Machine-learning estimates, not calculations

{"compound": "hexagonal LaGa2 (0001)/cubic YSb (100)", "method": "ML-predicted r²SCAN+rVV10", "work of separation [J/m2]": 1.41}
{"compound": "cubic Ir (100)/half-Heusler LiAlSi (110)", "method": "ML-predicted r²SCAN+rVV10", "remark": "this method failed a lab check: work of separation", "work of separation [J/m2]": 4.92}
{"compound": "P63/mmc Ta3AlC2(0001) on P63/mmc Ti2GaN(0001)", "method": "ML-predicted r²SCAN+rVV10", "work of separation [J/m2]": 6.18}
{"compound": "monoclinic Ni3Sn4 (001)/rhombohedral LiRhO2 (10-14)", "method": "ML-predicted r²SCAN+rVV10", "remark": "this method failed a lab check: work of separation", "work of separation [J/m2]": 1.71}
{"compound": "tetragonal NiF2 (110)/zircon-type HfSiO4 (101)", "method": "ML-predicted r²SCAN+rVV10", "work of separation [J/m2]": 0.86}
{"compound": "rhombohedral Ti2O3 (0001)/cubic HoTl (111)", "method": "ML-predicted r²SCAN+rVV10", "work of separation [J/m2]": 2.61}
{"compound": "hexagonal MnBi (10-10)/tetragonal MgF2 (110)", "method": "ML-predicted r²SCAN+rVV10", "remark": "this method failed a lab check: work of separation", "work of separation [J/m2]": 0.33}
{"compound": "orthorhombic Mo2C (010)/antifluorite Be2C (111)", "method": "ML-predicted r²SCAN+rVV10", "remark": "this method failed a lab check: work of separation", "work of separation [J/m2]": 2.57}